Surrogate-model predictions

Calculations on a MgBr2(0001)/CuGaSe2(110) stack with ML-predicted r2SCAN+rVV10 yield a work of separation of 0.16 J/m².